Estimated by a model fitted to DFT

Rh(110) on a TiCoSb(110) substrate
functional: surrogate r²SCAN+rVV10
remark: this method failed a lab check: work of separation
work of separation per unit area: 3.9 J/m2

SrPd₅(0001) on a Co₂Si(001) substrate
functional: surrogate r²SCAN+rVV10
work of separation per unit area: 3.85 J/m2